Rough figures, taken from calculations and perturbed at random

1. diamond cubic Si [Fd-3m], selenium–indium complex (Se<sub>Si</sub>–In<sub>Si</sub>): approximate DFT-HSE06 (remark: at or just beyond a band edge in HSE06) (0/1-) CTL above the VBM 1.41 eV
2. m-ZrO<sub>2</sub>, vacancy–carbon complex (v<sub>O</sub>–C<sub>O</sub>): approximate DFT-HSE06 (remark: C_O–v_O(+8) is lower with its parts further apart; the host may rearrange around C_O–v_O(+8); C_O–v_O(+8) may not be converged; C_O(+6) may not be converged) association energy (C<sub>O</sub><sup>6+</sup> + v<sub>O</sub><sup>2+</sup> ⇌ (C<sub>O</sub>-v<sub>O</sub>)<sup>8+</sup>, positive = bound) -1.88 eV
3. Ga2O3 [C2/m], Ca migration by the interstitial mechanism, β-phase, charge +2: approximate DFT-HSE06 migration barrier E<sub>m</sub> in the [0 1 0] direction 0.91 eV
4. hexagonal La<sub>2</sub>O<sub>3</sub>, nitrogen–hafnium complex (N<sub>O</sub>–Hf<sub>La</sub>): approximate DFT-HSE06 (remark: the host may rearrange around Hf_La–N_O(+6); Hf_La–N_O(+6) may not be converged; the host may rearrange around N_O(+7); N_O(+7) may not be converged) association energy (Fermi level at the host's own trapped hole's level, positive = bound) -0.09 eV
5. HfZrO<sub>4</sub> [Pc], silicon–magnesium complex (Si<sub>Hf</sub>–Mg<sub>Hf</sub>), ordered alloy structure: approximate DFT-HSE06 (remark: the host may rearrange around Mg_Hf–Si_Hf(+1); a lower state of Mg_Hf–Si_Hf(+1) may be missing; the host may rearrange around Mg_Hf(0)) association energy (Mg<sub>Hf</sub><sup>0</sup> + Si<sub>Hf</sub><sup>1+</sup> ⇌ (Mg<sub>Hf</sub>-Si<sub>Hf</sub>)<sup>1+</sup>, positive = bound) 1.39 eV
6. monoclinic HfO<sub>2</sub>, calcium–aluminum complex (Ca<sub>Hf</sub>–Al<sub>Hf</sub>): approximate DFT-HSE06 (remark: the host may rearrange around Al_Hf–Ca_Hf(-1); the host may rearrange around Ca_Hf(0)) association energy (Al<sub>Hf</sub><sup>1-</sup> + Ca<sub>Hf</sub><sup>0</sup> ⇌ (Al<sub>Hf</sub>-Ca<sub>Hf</sub>)<sup>1-</sup>, positive = bound) 1.22 eV
7. wurtzite GaN [P6<sub>3</sub>mc], zinc–lithium complex (Zn<sub>Ga</sub>–Li<sub>Ga</sub>): approximate DFT-HSE06 (remark: the host may rearrange around Li_Ga–Zn_Ga(+1); a lower state of Li_Ga–Zn_Ga(+1) may be missing; the host may rearrange around Li_Ga–Zn_Ga(0)) (1+/0) CTL below the CBM 3.33 eV
8. ZrSiO4 [I41/amd], vacancy of Si next to interstitial H: approximate DFT-HSE06 (remark: the host may rearrange around v_Si–H_i(+1); v_Si(0) can rearrange into a lower defect; the host may rearrange around v_Si(0); v_Si can rearrange into a lower defect) association energy (v<sub>Si</sub><sup>0</sup> + H<sub>i</sub><sup>1+</sup> ⇌ (v<sub>Si</sub>-H<sub>i</sub>)<sup>1+</sup>, positive = bound) 2.25 eV
9. theta-Al<sub>2</sub>O<sub>3</sub>, hydrogen–nitrogen complex (H<sub>i</sub>–N<sub>O</sub>): approximate DFT-HSE06 (2+/0) CTL above the VBM 0.82 eV
10. C-type Y<sub>2</sub>O<sub>3</sub>, nitrogen–fluorine complex (N<sub>O</sub>–F<sub>O</sub>): approximate DFT-HSE06 (remark: F_O–N_O(+5) may not be converged) (5+/3+) CTL above the VBM 0.67 eV
11. bixbyite In2O3 [Ia-3], F on O's site next to Hf on In's site: approximate DFT-HSE06 association energy (F<sub>O</sub><sup>1+</sup> + Hf<sub>In</sub><sup>1+</sup> ⇌ (F<sub>O</sub>-Hf<sub>In</sub>)<sup>2+</sup>, positive = bound) -0.78 eV
12. low quartz (SiO<sub>2</sub>), hydrogen–vacancy complex (H<sub>i</sub>–v<sub>Si</sub>): approximate DFT-HSE06 (remark: v_Si–H_i(-1) may not be converged) (1-/2-) CTL below the CBM 3.12 eV